Estimates, from a fitted model

Columns: ML-estimated forbidden gap [electron volts]; ML-estimated volume per atom [Å³ per atom]; ML-estimated linear thermal expansivity [10⁻⁶/K]
K7LaZn6O11 is 3.4, 16.68, 16.4
ZrSe0.6S1.4 is 1.5, 23.4, 12.6
KRhO2 is 1.8, 12.77, 11.2
CaPr2CoO5 is 2.2, 13.61, 12.3
CuBa2O3 is 1.3, 17.09, 15.4
Ba0.9Cu0.1BiO2Cl is 2.5, 21.3, 15.7
Te5I5.28O4F16.72 is 2.8, 20.5, 29.6
Ba2Fe0.9Nd1.1S5 is 1.1, 25.5, 14.6